Surrogate-model predictions

When the Cl(C)-Cl(i) complex in 4H-SiC in P6_3mc, no. 186 is calculated with ML-HSE06, the binding energy (positive if they attract) (between neutral defects) is 2.6 eV. When the Mg(In)-Cu(i) complex in cubic In2O3 is calculated with ML-HSE06, the binding energy (positive if they attract) (Mg_In(-1) + Cu_i(+2) → Mg_In–Cu_i(+1)) is 1.36 eV. We ran ML-HSE06 on the V(Al)-V(Al) complex in alpha-Al2O3 in R-3c, no. 167 and found that its binding energy (positive if they attract) (Fermi level at the valence band's top) is -0.37 eV. When Ge on In's site next to Mg on Zn's site in InGaZnO4 in P2/m (an ordered alloy) is calculated with estimated HSE06, the binding energy (positive if they attract) (Ge_In(+1) + Mg_Zn(0) → Ge_In–Mg_Zn(+1)) is 0.01 eV. When the Ca(Ga)-Mg(Ga) complex in cubic GaSb is calculated with ML-HSE06, the binding energy (positive if they attract) (between neutral defects) is 0.01 eV. When the Lu(Al)-O(i) complex in wurtzite AlN in P6_3mc, no. 186 is calculated with ML-predicted HSE06, the binding energy (positive if they attract) (between neutral defects) is 0.61 eV. When Ag on Sn's site next to a vacancy of O in α-SnO in P4/nmm is calculated with ML-HSE06, the binding energy (positive if they attract) (between neutral defects) is 0.68 eV. When the S(N)-V(N) complex in wurtzite GaN in P6_3mc, no. 186 is calculated with estimated HSE06, the binding energy (positive if they attract) (between neutral defects) is 1.04 eV. We ran ML-predicted HSE06 on In on Ga's site next to interstitial Cr in zinc-blende GaAs in F-43m and found that its binding energy (positive if they attract) (between neutral defects) is 0.08 eV. We ran ML-estimated HSE06 on the Cd(Ge)-N(i) complex in zinc-blende SiGe (ordered alloy) and found that its binding energy (positive if they attract) (Cd_Ge(-1) + N_i(0) → Cd_Ge–N_i(-1)) is 1 eV. We ran estimated HSE06 on the V(O)-Li(i) complex in A-La2O3 and found that its binding energy (positive if they attract) (v_O(0) + Li_i(+1) → v_O–Li_i(+1)) is 0.39 eV. When the Zr(Ge)-Li(i) complex in α-quartz GeO2 in P3_121, no. 152 is calculated with ML-estimated HSE06, the binding energy (positive if they attract) (Zr_Ge(0) + Li_i(-1) → Zr_Ge–Li_i(-1)) is 0.61 eV. We ran estimated HSE06 on the Lu(Zn)-V(O) complex in wurtzite ZnO and found that its binding energy (positive if they attract) (Lu_Zn(+1) + v_O(+2) → Lu_Zn–v_O(+3)) is -1.15 eV. When the Ge(Hf)-Sb(Hf) complex in HfSiO4 in I4_1/amd, no. 141 is calculated with ML-estimated HSE06, the binding energy (positive if they attract) (Ge_Hf(0) + Sb_Hf(+1) → Ge_Hf–Sb_Hf(+1)) is 0.05 eV. When the Al(Zn)-Cu(Zn) complex in zinc-blende ZnS is calculated with estimated HSE06, the binding energy (positive if they attract) (Al_Zn(+1) + Cu_Zn(0) → Al_Zn–Cu_Zn(+1)) is 0.14 eV. When Fe on In's site next to P on In's site in zinc-blende InP in F-43m is calculated with ML-HSE06, the binding energy (positive if they attract) (Fe_In(0) + P_In(+2) → Fe_In–P_In(+2)) is 0.08 eV. When the In(Hf)-O(i) complex in monoclinic HfO2 is calculated with estimated HSE06, the binding energy (positive if they attract) (In_Hf(-1) + O_i(0) → In_Hf–O_i(-1)) is 0.18 eV. When the Sb(Si)-Y(Zr) complex in ZrSiO4 in I4_1/amd, no. 141 is calculated with ML-HSE06, the binding energy (positive if they attract) (Sb_Si(+1) + Y_Zr(0) → Sb_Si–Y_Zr(+1)) is 0.1 eV. We ran ML-HSE06 on the N(O)-Nb(Mg) complex in rock-salt MgO and found that its binding energy (positive if they attract) (N_O(-1) + Nb_Mg(+3) → N_O–Nb_Mg(+2)) is 2.8 eV. When interstitial Cu next to interstitial F in diamond cubic Si in Fd-3m is calculated with ML-predicted HSE06, the binding energy (positive if they attract) (Cu_i(+1) + F_i(+1) → Cu_i–F_i(+2)) is -0.2 eV. We ran ML-estimated HSE06 on C on S's site next to La on W's site in 2H-WS2 in P63/mmc and found that its binding energy (positive if they attract) (between neutral defects) is 1.18 eV. When Se on P's site next to Zn on Ga's site in zinc-blende GaP in F-43m is calculated with ML-predicted HSE06, the binding energy (positive if they attract) (Fermi level at mid-gap) is 0.59 eV. When the Be(Si)-F(O) complex in α-quartz SiO2 is calculated with surrogate HSE06, the binding energy (positive if they attract) (Be_Si(-1) + F_O(+1) → Be_Si–F_O(0)) is 2.94 eV. We ran ML-HSE06 on Fe on Ti's site next to In on Ti's site in tetragonal SrTiO3 in I4/mcm and found that its binding energy (positive if they attract) (Fermi level at mid-gap) is -0.15 eV.